Estimated by a model fitted to DFT

Task: estimate the surrogate r2SCAN result for W on interstitial sites, q = +1 in Si2N2O (orthorhombic).
Answer: migration enthalpy 0.82 eV

Q: What does ML-predicted HSE06 give for Sc occupying one Zr site and substitutional Cu on the Zr site side by side in monoclinic ZrO2 (P21/c)?
A: The fixed-charge binding energy (q = -3) is -0.14 eV.

Task: estimate the ML-predicted HSE06 result for Sn on Al's site next to Zr on Al's site in wurtzite AlN (remark: shallow levels aren't counted).
Answer: energy of the -1/-2 transition below the conduction band bottom 0.24 eV

Task: estimate the estimated HSE06 result for a nearest-neighbor pair of ruthenium in place of one silicon atom and substitutional carbon on the silicon sublattice in silicon.
Answer: charge-conserving binding energy for C_Si(0) + Ru_Si(+2) → C_Si–Ru_Si(+2) 0.16 eV

Q: What does estimated HSE06 give for Ti on Ga's site next to Zr on Ga's site in zinc-blende GaP?
A: The energy released by the reaction Ti_Ga(-1) + Zr_Ga(0) → Ti_Ga–Zr_Ga(-1) is 0.29 eV.

Q: What does ML-predicted HSE06 give for a complex of one Si atom in place of a host La atom and Si on the La sublattice at nearest-neighbour separation in hexagonal La2O3?
A: The charge-neutral pair binding energy is 0.96 eV.

Task: estimate the surrogate HSE06 result for the C_Ge-Na_Ge complex in diamond-cubic Ge (Fd-3m).
Answer: pair binding energy for a Fermi level at mid-gap 1.08 eV

Q: What does surrogate r2SCAN give for Sb atom at an interstitial site, q = -1 in rhombohedral LaAlO3?
A: The migration barrier is 0.89 eV.